# Values estimated by a neural network for possibly hypothetical materials (not calculations)

According to ML-r2SCAN, orthorhombic Sr2ErFe2GaO7 (space group #46) has a mean acoustic wave velocity of 3.3 km/s.